Approximate values: calculated results with some random noise added.

The short answer is that the approximate PBE0 E_bind for C_O^+4 + C_O^+4 → (C_O-C_O)^+8 (> 0 is attractive) for a nearest-neighbor C_O–C_O pair in monoclinic zirconium(IV) oxide (P21/c, no. 14) (remark: C_O–C_O(+8) has rearranged away from the named sites; C_O–C_O(+8) may not be converged; the host may rearrange around C_O(+4); a level of C_O–C_O may be missing) is about -0.80 eV.
For the E_bind for C_i^0 + H_i^0 → (C_i-H_i)^0 (> 0 is attractive) for a nearest-neighbor C_i–H_i pair in diamond cubic elemental silicon (Fd-3m, no. 227), the approximate r2SCAN value is about 2.58 eV.
The predicted E_bind for Fermi level in the middle of the gap (> 0 is attractive) for a nearest-neighbor V_Si–V_Si pair in diamond cubic elemental silicon, using approximate HSE06, is 2.27 eV.
For a nearest-neighbor Cu_Ga–Se_As pair in zincblende gallium monoarsenide, the E_bind for Fermi level in the middle of the gap (> 0 is attractive) expected from approximate HSE06 is about 0.94 eV.
In approximate HSE06, the E_bind for Fermi level in the middle of the gap (> 0 is attractive) associated with a nearest-neighbor P_Si–Y_Zr pair in zircon-type ZrSiO4 is about -0.22 eV.
Entry for a nearest-neighbor S_O–Ta_Hf pair in monoclinic hafnium(IV) oxide (P21/c, no. 14) (remark: a level of S_O–Ta_Hf may be missing): approximate HSE06 E_bind for S_O^0 + Ta_Hf^+1 → (S_O-Ta_Hf)^+1 (> 0 is attractive) = about 0.10 eV.
For a nearest-neighbor As_N–Be_i pair in hexagonal gallium mononitride, we find the approximate HSE06 E_bind for Fermi level in the middle of the gap (> 0 is attractive) to be 0.4 eV.
This section concerns a nearest-neighbor Mg_Ti–N_O pair in anatase titanium(IV) oxide (remark: Mg_Ti–N_O(+5) has rearranged away from the named sites; Mg_Ti–N_O(+5) may not be converged), whose E_bind for Fermi level in the middle of the gap (> 0 is attractive) in approximate HSE06 is about 2.2 eV.
For Cl on O's site next to Mg on Ga's site in beta-Ga2O3 (C2/m), the approximate r2SCAN E_bind for Cl_O^+1 + Mg_Ga^-1 → (Cl_O-Mg_Ga)^0 (> 0 is attractive) is 1.00 eV.
Going by approximate HSE06, the E_bind for Ge_Al^-1 + S_N^+1 → (Ge_Al-S_N)^0 (> 0 is attractive) for a nearest-neighbor Ge_Al–S_N pair in w-aluminium nitride should be 0.8 eV.
For the E_bind for W_Hf^+2 + O_i^0 → (W_Hf-O_i)^+2 (> 0 is attractive) for a nearest-neighbor W_Hf–O_i pair in ordered Hf0.5Zr0.5O2 (Pc, no. 7, ordered alloy), the approximate r2SCAN value is about 0.60 eV.
Next is a nearest-neighbor Ge_Al–S_N pair in wurtzite aluminium nitride (P63mc, no. 186), where approximate HSE06 puts the E_bind for Ge_Al^+1 + S_N^+1 → (Ge_Al-S_N)^+2 (> 0 is attractive) at -0.28 eV.
Approximate HSE06 puts the E_bind for In_Hf^0 + Sc_Hf^-1 → (In_Hf-Sc_Hf)^-1 (> 0 is attractive) for a nearest-neighbor In_Hf–Sc_Hf pair in monoclinic hafnium(IV) oxide at 0.49 eV.
In this work, the E_bind for B_Ge^-1 + N_Ge^+1 → (B_Ge-N_Ge)^0 (> 0 is attractive) for B on Ge's site next to N on Ge's site in diamond-cubic Ge (Fd-3m) at the approximate r2SCAN level is 0.4 eV.
